Estimates, from a fitted model

compound | ML-estimated volume per atom [Å³]
Co3 In2 Te2, 19.09
I10 Nb7 Te24, 32.9
Cs2 O3 Pb2, 26.1
Ga1 O7 P2 Rb1, 13.65
Ba2Ca(PO4)2, 13.90
Cr1 Hg3 O12 Te3, 14.44
BaNi(SO3)2, 13.77
Ca3 Ge4 Rh4, 19.33